Estimates for ideal, clean interfaces

## BaZrO3(110) (Pm-3m)/CaB2O4(001) (Pbcn)
ML-r²SCAN+rVV10 results
work of separation: 1.02 J/m²

## BaSnO3(100) (Pm-3m)/YCuO2(11-20) (P6_3/mmc)
ML-r²SCAN+rVV10 results
work of separation: 1.75 J/m²

## Au(110) (Fm-3m)/CuGaSe2(101) (I-42d)
ML-r²SCAN+rVV10 results
remark: this method failed a lab check: work of separation
work of separation: 1.11 J/m²

## LiGa(110) (Fd-3m)/Te(10-10) (P3_121)
ML-r²SCAN+rVV10 results
remark: this method failed a lab check: work of separation
work of separation: 1.17 J/m²

## NdCd(100) (Pm-3m)/Yb(100) (Fm-3m)
ML-r²SCAN+rVV10 results
work of separation: 1.98 J/m²

## Cu(001) on TiSi2(010) (C49 structure)
ML-r²SCAN+rVV10 results
remark: this method has passed no lab check, and failed one on pairs that react
work of separation: 3.14 J/m²

## TaSe3(001) (P2_1/m)/ScNi2(100) (Fd-3m)
ML-r²SCAN+rVV10 results
work of separation: 2.49 J/m²

## ZrIr3(100) (Pm-3m)/Na2S(111) (Fm-3m)
ML-r²SCAN+rVV10 results
remark: this method failed a lab check: work of separation
work of separation: 0.79 J/m²

## ZrPtGe(100) (Pnma)/Pa(110) (I4/mmm)
ML-r²SCAN+rVV10 results
work of separation: 3.59 J/m²

## Tl(10-11) (P6_3/mmc)/Ag2F(01-11) (P-3m1)
ML-r²SCAN+rVV10 results
work of separation: 1.12 J/m²

## Hf5Te4(100) (I4/m)/LiC(011) (Immm)
ML-r²SCAN+rVV10 results
remark: this method failed a lab check: work of separation
work of separation: 0.23 J/m²

## WN(10-10) (P-6m2)/Ba2Nb5O9(001) (P4/mmm)
ML-r²SCAN+rVV10 results
work of separation: 2.53 J/m²

## K2SnCl6(111) (Fm-3m)/BaSe3(100) (P-42_1m)
ML-r²SCAN+rVV10 results
work of separation: 0.25 J/m²

## PdTe(10-10) (P6_3/mmc)/Pa(110) (I4/mmm)
ML-r²SCAN+rVV10 results
work of separation: 2.93 J/m²

## Pm-3m ScRh3(100) on Fm-3m Xe(100)
ML-r²SCAN+rVV10 results
remark: this method failed a lab check: work of separation
work of separation: 0.31 J/m²

## Cu(110) (Fm-3m)/Ga2Te5(121) (I4/m)
ML-r²SCAN+rVV10 results
remark: this method failed a lab check: work of separation
work of separation: 1.6 J/m²

## Rh(100) (Fm-3m)/Nb3Ge(100) (Pm-3n)
ML-r²SCAN+rVV10 results
work of separation: 5.37 J/m²

## Ti3O(0001) (P-31c)/V2AlC(0001) (P6_3/mmc)
ML-r²SCAN+rVV10 results
work of separation: 5.33 J/m²

## AgGaS2(110) (I-42d)/Bi2SiO5(110) (Cmc2_1)
ML-r²SCAN+rVV10 results
work of separation: 0.88 J/m²

## P6/mmm LaCu2(10-11) on Pm-3m ScPt(111)
ML-r²SCAN+rVV10 results
work of separation: 2.64 J/m²

## Au(110) (Fm-3m)/IrO2(110) (P4_2/mnm)
ML-r²SCAN+rVV10 results
work of separation: 1.65 J/m²

## LaCuO3(11-20) (R-3c)/Ga2O3(01-12) (R-3c)
ML-r²SCAN+rVV10 results
remark: this method failed a lab check: work of separation
work of separation: 1.2 J/m²

## ZnIn2Se4(100) (I-4)/Cu3VSe4(100) (P-43m)
ML-r²SCAN+rVV10 results
work of separation: 0.52 J/m²

## TiN(100) (Fm-3m)/Nb2Se(001) (C2/m)
ML-r²SCAN+rVV10 results
work of separation: 1.18 J/m²

## P213 FeSi(110) on Pm-3m KHgF3(110)
ML-r²SCAN+rVV10 results
work of separation: 2.51 J/m²

## Ca(111) (Fm-3m)/YP(100) (Fm-3m)
ML-r²SCAN+rVV10 results
work of separation: 1.1 J/m²

## TaRu(110) (P4/mmm)/SrSe(100) (Fm-3m)
ML-r²SCAN+rVV10 results
remark: this method failed a lab check: work of separation
work of separation: 1.43 J/m²

## Ag(110) (Fm-3m)/TiSi2(021) (Cmcm)
ML-r²SCAN+rVV10 results
work of separation: 1.96 J/m²

## NiSi2(110) (Fm-3m)/ScRh3(110) (Pm-3m)
ML-r²SCAN+rVV10 results
work of separation: 4.36 J/m²

## Ta2B(211) (I4/mcm)/Ru(0001) (P6_3/mmc)
ML-r²SCAN+rVV10 results
work of separation: 5.62 J/m²

## Cu3Al(021) (Pmmn)/FeRh(110) (Pm-3m)
ML-r²SCAN+rVV10 results
work of separation: 3.44 J/m²

## RuB2(110) (Pmmn)/K3Bi(10-10) (P6_3/mmc)
ML-r²SCAN+rVV10 results
remark: this method failed a lab check: work of separation
work of separation: 0.85 J/m²